Surrogate-model predictions for materials that may not exist (not calculations)

LiCa3SiS3 in I-43m / ML-HSE06 / electronic contribution to the dielectric constant 5.35
RbPb2Br5 in Cmm2 / ML-HSE06 / electronic contribution to the dielectric constant 4.36
Ag4HgGe2S7 in Cc / ML-r2SCAN / electronic contribution to the dielectric constant 7.22
Cs3NbO4 in Imm2 / ML-r2SCAN / electronic contribution to the dielectric constant 2.80
Ca3SnH2 in Cmcm / ML-r2SCAN / electronic contribution to the dielectric constant 11.6
Zr8Ni3Ag8PbF56 in C2/m / ML-r2SCAN and HSE06 / electronic contribution to the dielectric constant 3.01
Be6BPO4N4 in Pnma / ML-r2SCAN / electronic contribution to the dielectric constant 3.57
PbPuO4 in R-3m / ML-r2SCAN / electronic contribution to the dielectric constant 7.90
GeOI3 in P42/mnm / ML-HSE06 / electronic contribution to the dielectric constant 4.59
Nd3Cu3Bi4 in I-43d / ML-HSE06 / electronic contribution to the dielectric constant 25.0
TlSr2TaO6 in P21/c / ML-r2SCAN / r2SCAN-calculated ε_inf 4.63
V4Fe3Ni2P8O32 in P21 / ML-HSE06 / electronic contribution to the dielectric constant 3.35